# Estimates from a network trained on simulations for real and hypothetical materials (not simulated directly)

ML-r2SCAN+rVV10 run on CsGeMoSe2S2 in Pmm2, #25, neutral missing sulfur atom (VS), at the S-rich extreme finished: E_f = 2.41 eV
ML-DFT-r2SCAN run on HfAg2 in P63/mmc, neutral Ag vacancy, Ag-rich finished: E_f = 1.18 eV
ML-DFT-r2SCAN run on LaCTeO5 in Pbca, #61, neutral missing carbon atom (VC), at the C-rich extreme finished: E_f = 4.50 eV
ML-DFT-r2SCAN run on rhodium palladium antimonide (RhPd2Sb4) in C2/m, #12, neutral missing palladium atom (VPd), at the Pd-rich extreme finished: E_f = 1.43 eV